Estimates from a network trained on simulations for known or invented materials (not first-principles results):

With ML-r²SCAN, we obtain for La4Zn2Au3 [C2/m] an ε_2 at 3 eV excluding the intraband (Drude) term of 6.20.
Calculations on Mn2HfZn9 [P4/mmm] with ML-r²SCAN yield an ε_2 at 3 eV excluding the intraband (Drude) term of 15.4.
With ML-r²SCAN, we obtain for La7Sc6Ru5Rh6 [Immm] an ε_2 at 3 eV excluding the intraband (Drude) term of 17.4.
With ML-r²SCAN, we obtain for Tm5Ge3C [P63/mcm] an ε_2 at 3 eV excluding the intraband (Drude) term of 12.1.